Rough figures, taken from calculations and perturbed at random

At the approximate HSE06 level, S on the O site paired with a missing Ga atom in β-Ga2O3 (remark: S_O–v_Ga(+3) can rearrange into a lower defect; S_O–v_Ga can rearrange into a lower defect; v_Ga(+1) can rearrange into a lower defect; the host may rearrange around v_Ga(+1); v_Ga can rearrange into a lower defect) shows a binding energy of the +3 complex of 6.95 eV.

According to approximate HSE06, N on C moving with a neighbouring V_C in charge state +1 in SiC (3C) has a migration energy (in all three dimensions) of 3.48 eV.

At the approximate HSE06 level, the Ge_La-O_i pair in hexagonal La2O3 in P-3m1 (remark: the host may rearrange around Ge_La–O_i(-3)) shows a defect-pair binding energy for Ge_La(-1) + O_i(-2) → Ge_La–O_i(-3) of 0.64 eV.

According to approximate r2SCAN, the Mg_Ta-V_Ta pair in Ta (bcc) has a migration energy (in all three dimensions) of 1.18 eV.